crystal & space group & case & functional & remark & result \\
\hline
amorphous Si55Zr23B22 oxide & - & - & ML-r2SCAN+rVV10 & a learned potential made the glass & Young's modulus 60 GPa \\
KAuS & Cmcm & diffusion of interstitial Au, ion charge: 2, path: the easiest & ML-r2SCAN+rVV10 on a learned potential's paths & - & migration barrier 0.32 eV \\
I-42d ZnSnSb2(110) on Fm-3m RbI(110) & - & - & ML-r2SCAN+rVV10 with HSE06 band edges & - & valence offset (film less substrate) 2.49 eV \\
melt-quenched amorphous Hf₀.₆₁Zr₀.₂₃La₀.₁₂Y₀.₀₄O₁.₉₂ & - & - & ML-r2SCAN+rVV10 & a learned potential made the glass & density 7.98 g/cm³ \\
Cs₅I₂F₃ & C2/m & - & ML-HSE06 & - & estimated band gap 5.20 eV \\
(11-1)-oriented Mg₄Pd₇Pt surface & P-1 & - & ML-r²SCAN & - & work function 4.32 eV \\
MgMnO₃ & Pnma & - & ML-r2SCAN+U & - & estimated band gap 1.53 eV \\
La₃In/c-BN (110) Schottky junction & - & - & ML-r2SCAN with HSE06 band edges & this method failed a lab check & electron barrier 2.57 eV \\